Output of a DFT surrogate (not calculations)

ML-r²SCAN run on amorphous HfSiO4 with a Ba3La overlayer (remark: a learned potential made the glass; this method failed a lab check) finished: WF_eff = 3.62 eV
ML-r²SCAN run on orthorhombic Ca2Hf5O12 (Cmmm) finished: shear modulus = 79 GPa